Approximate values from a learned model.

Compound & Symmetry & System & Theory & Result \\
\hline
Ca$_{2}$Mn$_{3}$Tl$_{9}$O$_{13}$ & I4$_{1}$/amd & for T = 300 K & ML-r²SCAN+U & lattice thermal conductivity without isotope scattering 0.89 W/m·K \\
K$_{2}$Ir$_{2}$Ni$_{2}$GaAs$_{3}$ & C2 & (010) face & ML-r2SCAN & surface formation energy 0.37 J/m^2 \\
Ba2Y & Fmmm & - & ML-r2SCAN & plasma frequency ω$_{p}$ 1.67 eV \\
ScAlGeO$_{5}$ & Pbam & for T = 300 K & ML-r2SCAN & lattice thermal conductivity without isotope scattering 11.4 W/m·K \\